A fitted model's guesses for real and hypothetical materials (not simulated directly):

formula & space group & theory & remark & highest phonon wavenumber at q = 0 (without LO–TO splitting) [cm-1] \\
\hline
LaAl3Te6 & P2/c & ML-r2SCAN+rVV10 & without LO-TO splitting & 374 \\
calcium indium telluride (CaIn$_2$Te$_4$) & R$\bar{3}$m & ML-r2SCAN+rVV10 & without LO-TO splitting & 227 \\